{"formula": "cubic sodium zinc phosphide NaZnP", "sg": "F-43m", "xc": "ML-HSEsol", "formation energy [eV per atom]": -0.43}
{"formula": "monoclinic Ge2 Si2 Y3(10-1) surface", "sg": "C2/m", "xc": "an ML model of the study of adsorption in HSE06 (starting from r²SCAN+rVV10's structures)", "adsorption energy of S by HSE06 [eV]": -1.91}
{"formula": "trigonal vanadium selenide VSe", "sg": "P-3m1", "case": "for T = 300 K", "xc": "ML-r²SCAN+rVV10", "isotopically pure lattice thermal conductivity [W/(m K)]": 16.8}
{"formula": "cubic intermetallic V2WMo", "sg": "F-43m", "xc": "ML-r²SCAN+D4", "shear modulus [GPa]": 63}
{"formula": "rhombohedral calcium zinc oxide CaZnO2", "sg": "R-3m", "case": "calcium interstitial", "xc": "ML-r²SCAN with HSE06 band edges", "remark": "further charges may be stable", "transition level above valence band (+1/0) [eV]": 4.06}
{"formula": "Li3AgBr2Cl2", "sg": "C2/m", "xc": "ML-r2SCAN", "electron effective mass [electron masses]": 0.45}
{"formula": "NiSi2(110)/1L ZrNCl junction", "xc": "ML-r²SCAN+rVV10", "unrelaxed work of separation [J/m²]": 0.28}
{"formula": "hexagonal C4 Mo2 Si1 Ti3(10-11) surface", "sg": "P63/mmc", "xc": "ML-r2SCAN", "work function [eV]": 4.02}
{"formula": "amorphous SiO2/HfO2 with a mixed-oxide dipole layer (50% Eu, 50% La)", "xc": "ML-r2SCAN", "remark": "a learned potential made the glass; this method failed a lab check; the HfO2 is largely crystalline", "threshold shift [V]": -0.547}
{"formula": "monoclinic Ge1 La8 Si2", "sg": "C2/m", "xc": "ML-r2SCAN", "bulk modulus [GPa]": 40.5}
{"formula": "Al31VO48", "sg": "R3", "xc": "ML-r2SCAN", "predicted band gap [eV]": 1.30}
{"formula": "tetragonal Br10 K4 O1 Ru2", "sg": "I4/mmm", "xc": "ML-r²SCAN and r²SCAN+rVV10", "electronic permittivity": 5.41}